Approximate values from a learned model for materials that may not exist (not first-principles results):

| crystal | space group | system | method | remark | result |
|---|---|---|---|---|---|
| Si32.7Zn3.2O55.1N9 glass | - | - | ML-r2SCAN+rVV10 | a learned potential made the glass | dens. 2.5 g/cm3 |
| HfC | Fm-3m | (100) surface | ML-RPBE | - | OH adsorption energy (RPBE) 0.0 eV |
| As2 Fe3 Ga1 K2 O12 | P3221 | 300 K | ML-r2SCAN+U | - | isotope-pure lattice thermal conductivity (LTC) 1.8 W/mK |
| Sr(BrO3)2 | Pa-3 | - | ML-r2SCAN+rVV10 | - | formation energy from the elements -0.8 eV atom⁻¹ |